# Output of a DFT surrogate for materials that may not exist (not calculations)

ML-DFT-r2SCAN run on SrMg₃U₃Pd₂Pt₄Au₂ in P-62m finished: elastic constant (C44) = 33 GPa
ML-DFT-r2SCAN run on SrAs₄Ge₆ in I-42m finished: highest plasma frequency = 2.1 eV